Learned estimates of DFT results for known or invented materials (not first-principles results)

Calculations on Sr3(BH4)3(BO3) [No. 36] with ML-r2SCAN yield a highest phonon frequency ω_max of 2704 cm⁻¹. Calculations on Y2BTaO7 [No. 74] with ML-HSE06 yield a reflectance in the transparent region below the gap of 0.108. Calculations on trirutile nickel antimonate with ML-r2SCAN yield a largest atomic magnetic moment of 1.67 μ_B. With ML-r2SCAN, we obtain for Gd4CoCd [No. 216] a normalized volume derivative of the magnetic moment, (V/M)(dM/dV) of 0.23. With ML-r2SCAN, we obtain for CeZrFe6As2P2 [No. 164] a minimum plasma frequency of 1.34 eV. Calculations on MgPd2ScB [P4/mmm] with ML-r2SCAN yield a DFT+SOC formation energy of -0.55 eV atom⁻¹. Calculations on Ba2MoTiIn6 [Fm-3m] with ML-r2SCAN yield a θ_CW of 90 K. Calculations on the trigonal Se(10-10)/orthorhombic FeP2(010) interface with ML-r2SCAN+rVV10 yield a d_min (film–substrate) of 2.26 angstrom.